Surrogate-model predictions

Q: What does ML-estimated r²SCAN+rVV10 give for Rb2TeCl6(100) [Fm-3m]/In2O3(100) [Ia-3]?
A: The work of separation is 0.81 J/m².

Task: estimate the ML-estimated r²SCAN+rVV10 result for ThTe(110) [Pm-3m]/CaO(100) [Fm-3m] (remark: this method failed a lab check: work of separation).
Answer: work of separation 0.69 J/m²

Task: estimate the ML-estimated r²SCAN+rVV10 result for YSi(010) [Cmcm]/Sb(01-15) [R-3m].
Answer: work of separation 1.55 J/m²

Task: estimate the ML-estimated r²SCAN+rVV10 result for CaCN2(01-12) [R-3m]/TiPtGe(110) [F-43m].
Answer: work of separation 1.17 J/m²